# Estimates from a network trained on simulations for possibly hypothetical materials

Q: What does ML-DFT (r2SCAN) give for Ta2C in Pnma?
A: The widest phononic band gap is 338 cm⁻¹.

Q: What does ML-DFT (r2SCAN) give for PdAlGe in P-62m?
A: The Im ε_inter at ħω = 0.75 eV is 38.